Neural-network predictions for real and hypothetical materials.

With ML-r2SCAN+rVV10 with HSE06 band edges, we obtain for platinum(111)/ML bismuth telluride (remark: this method failed a lab check) an electron barrier of -0.46 eV.

With ML-r2SCAN with HSE06 band edges, we obtain for Mg_Ga in GaIn2Cu3Se6 (C2) (remark: further charges may be stable) a transition level above valence band (0/-1) of 0.03 eV.

Calculations on Se_Ga in silver selenogallate (I-42d) with ML-r2SCAN+rVV10 with HSE06 band edges (remark: further charges may be stable) yield a transition level above valence band (0/-1) of 0.80 eV.

Calculations on orthorhombic calcium orthostannate (010) on a rhombohedral calcium carbonate (0001) substrate with ML-r2SCAN+rVV10 (remark: this method failed a lab check) yield a work of separation of 1.38 J/m².